Crystal & Functional & n-type Schottky barrier [eV] \\
\hline
lithium niobate-type LiNbO₃(112̄0) covered by Pt(001) & ML-r²SCAN+rVV10 with HSE06 band edges & 1.50 \\
Cu(001) on Li2O(111) (antifluorite structure) & ML-r²SCAN+rVV10 with HSE06 band edges & 4.61 \\
Ru(0001) on ZnTiO3(0001) (ilmenite structure) & ML-r²SCAN+rVV10 with HSE06 band edges & 1.81 \\
ilmenite-type MgTiO₃(0001) covered by CuZn(110) & ML-r²SCAN+rVV10 with HSE06 band edges & 1.99 \\
zircon-type YPO₄(100) covered by Ga(010) & ML-r²SCAN+rVV10 with HSE06 band edges & 3.48 \\
rock salt-type SrO(001) covered by Pd(111) & ML-r²SCAN+rVV10 with HSE06 band edges & 2.85 \\
Sn-terminated orthorhombic perovskite-type SrSnO₃(010) covered by Fe(110) & ML-r²SCAN+rVV10 with HSE06 band edges & 0.58 \\
BaO-terminated cubic perovskite-type BaZrO₃(001) covered by Ta(110) & ML-r²SCAN+rVV10 with HSE06 band edges & 0.45 \\
orthorhombic perovskite-type NaTaO₃(010) covered by Zr(0001) & ML-r²SCAN+rVV10 with HSE06 band edges & 0.05 \\
Sr-terminated orthorhombic perovskite-type SrZrO₃(101) covered by In(101) & ML-r²SCAN+rVV10 with HSE06 band edges & 1.53 \\
Pb(111) on LaScO3(001) (orthorhombic perovskite structure) & ML-r²SCAN+rVV10 with HSE06 band edges & 2.47 \\
calcite-type CaCO₃(101̄4) covered by Ag(001) & ML-r²SCAN+rVV10 with HSE06 band edges & 3.50 \\
Ta(110) on BN(110) (zinc blende structure) & ML-r²SCAN+rVV10 with HSE06 band edges & 3.26 \\
fluorite-type CaF₂(110) covered by Sn(100) & ML-r²SCAN+rVV10 with HSE06 band edges & 4.35 \\
Y(0001) on ZrO2(−111) (baddeleyite structure) & ML-r²SCAN+rVV10 with HSE06 band edges & 0.84 \\
A-type sesquioxide-type La₂O₃(0001) covered by Pt₃Sn(111) & ML-r²SCAN+rVV10 with HSE06 band edges & 2.92 \\